Q: What does ML-DFT (r2SCAN) give for tetragonal C4 Ta4 Zr1 (#87) (remark: probably metallic, and in good metals electrons carry most of the heat)?
A: The κ_L,min is 1.4 W/mK.

Task: estimate the ML-DFT (r2SCAN) result for triclinic B1 Cr6 Li6 Se18 Sr3 W1 (#2).
Answer: κ_L,min 0.63 W/mK

Q: What does ML-r²SCAN+U give for monoclinic Cd2 O11 Pu1 Sr1 Te3 (#6)?
A: The κ_L,min is 0.70 W/mK.

Task: estimate the ML-DFT (r2SCAN) result for rhombohedral Ga5 Mn12 (#155) (remark: probably metallic, and in good metals electrons carry most of the heat).
Answer: κ_L,min 0.9 W/mK

Q: What does ML-DFT (r2SCAN) give for orthorhombic Pd1 Pt1 Sr1 (#74) (remark: probably metallic, and in good metals electrons carry most of the heat)?
A: The κ_L,min is 0.61 W/mK.

Q: What does ML-DFT (r2SCAN) give for monoclinic Ir2 Pd2 Sn4 Sr3 (#10) (remark: probably metallic, and in good metals electrons carry most of the heat)?
A: The κ_L,min is 0.48 W/mK.

Q: What does ML-r²SCAN+rVV10 give for tetragonal Au1 Ce2 Se1 (#129) (remark: probably metallic, and in good metals electrons carry most of the heat)?
A: The κ_L,min is 0.45 W/mK.

Task: estimate the ML-r²SCAN+rVV10 result for trigonal Ba1 Cd1 Te2 (#156).
Answer: κ_L,min 0.28 W/mK

Task: estimate the ML-DFT (r2SCAN) result for trigonal Ca1 Ir1 O6 Pt1 (#163).
Answer: κ_L,min 1.0 W/mK

Q: What does ML-DFT (r2SCAN) give for tetragonal B4 Ru4 Y1 (#142) (remark: probably metallic, and in good metals electrons carry most of the heat)?
A: The κ_L,min is 1.5 W/mK.

Task: estimate the ML-DFT (r2SCAN) result for monoclinic Mg7 Pt4 Sr3 (#12) (remark: probably metallic, and in good metals electrons carry most of the heat).
Answer: κ_L,min 0.54 W/mK

Q: What does ML-DFT (r2SCAN) give for Y4GaRu3 (I4/mmm) (remark: probably metallic, and in good metals electrons carry most of the heat)?
A: The κ_L,min is 0.71 W/mK.

Q: What does ML-r²SCAN+U give for monoclinic Co1 Ni1 O12 V4 (#5)?
A: The κ_L,min is 1.1 W/mK.

Task: estimate the ML-DFT (r2SCAN) result for orthorhombic Dy6 Ga5 Si5 Zr4 (#69) (remark: probably metallic, and in good metals electrons carry most of the heat).
Answer: κ_L,min 0.81 W/mK

Q: What does ML-DFT (r2SCAN) give for orthorhombic Ge3 Ho1 Ni2 U1 (#62) (remark: probably metallic, and in good metals electrons carry most of the heat)?
A: The κ_L,min is 0.80 W/mK.

Task: estimate the ML-DFT (r2SCAN) result for tetragonal Co2 Hf1 Sc1 (#123) (remark: probably metallic, and in good metals electrons carry most of the heat).
Answer: κ_L,min 1.0 W/mK

Task: estimate the ML-r²SCAN+rVV10 result for monoclinic P2 Se6 Sm1 Tl1 (#4).
Answer: κ_L,min 0.39 W/mK

Q: What does ML-DFT (r2SCAN) give for orthorhombic Na2 Pd3 Sn5 (#36) (remark: probably metallic, and in good metals electrons carry most of the heat)?
A: The κ_L,min is 0.53 W/mK.

Q: What does ML-DFT (r2SCAN) give for tetragonal Al3 Ni12 V1 (#123) (remark: probably metallic, and in good metals electrons carry most of the heat)?
A: The κ_L,min is 1.6 W/mK.

Task: estimate the ML-r²SCAN+rVV10 result for rhombohedral Fe1 Ti1 V1 W7 (#166) (remark: probably metallic, and in good metals electrons carry most of the heat).
Answer: κ_L,min 1.0 W/mK

Task: estimate the ML-DFT (r2SCAN) result for cubic Cu1 Se4 Ti2 (#227) (remark: probably metallic, and in good metals electrons carry most of the heat).
Answer: κ_L,min 0.71 W/mK

Task: estimate the ML-DFT (r2SCAN) result for ZrZn2 (Imma) (remark: probably metallic, and in good metals electrons carry most of the heat).
Answer: κ_L,min 1.0 W/mK

Task: estimate the ML-DFT (r2SCAN) result for tetragonal Au2 Mg1 Pd1 (#123) (remark: probably metallic, and in good metals electrons carry most of the heat).
Answer: κ_L,min 0.67 W/mK

Q: What does ML-DFT (r2SCAN) give for monoclinic As1 Bi8 Cu8 O40 P7 (#6)?
A: The κ_L,min is 1.0 W/mK.